{"compound": "CaNi2Pt3", "space_group": "P6/mmm", "method": "ML-r²SCAN", "volume-specific absorption cross-section σ_abs/V of a small sphere in H₂O (700–1350 nm) [μm²/μm³]": 3.77}
{"compound": "tetragonal Zr2InGa", "space_group": "#123", "method": "ML-r²SCAN", "volume-specific absorption cross-section σ_abs/V of a small sphere in H₂O (700–1350 nm) [μm²/μm³]": 7.13}